Bi2Ta4Na (I4/mmm) / ML-r2SCAN+rVV10 / formation energy -0.03 eV per atom
Mg2Zn2N2ICl (Pbca) / ML-r2SCAN+rVV10 / formation energy -0.87 eV per atom
silver pyrotungstate (Ag2W2O7) (P-1) / ML-r2SCAN / formation energy -1.72 eV per atom
Bi2MoO6 (P42/mnm) / ML-r2SCAN+rVV10 / formation energy -1.62 eV per atom
Si3SbBr (P3m1) / ML-r2SCAN+rVV10 / formation energy -0.13 eV per atom
GeV2O7 (P21/c) / ML-r2SCAN / formation energy -2.26 eV per atom
Ga10Zn5Ge5As6Sb14 (P1) / ML-r2SCAN / formation energy -0.19 eV per atom
AlLiNaCs2O4 (P2_1) / ML-r2SCAN / formation energy -1.99 eV per atom